Values estimated by a neural network (not simulated directly)

With ML-r2SCAN, we obtain for the monoclinic Ce4TaN4(101) surface (P2/m, #10) a specific surface energy of 1.23 J/m².

With ML-r2SCAN, we obtain for the (100) surface of Na2Hf2Cu8S9 (P21/c) a specific surface energy of 0.34 J/m².